Surrogate-model predictions for real and hypothetical materials (not simulated directly).

With ML-DFT-r2SCAN, we obtain for filled skutterudite BaRu4P12(310) surface a WF of 4.29 eV.

Calculations on a-(In2O3)0.386(ZnO)0.329(HfO2)0.243(Ga2O3)0.043 with ML-r²SCAN+rVV10 (remark: a learned potential made the glass) yield a material density of 7.07 g/cc.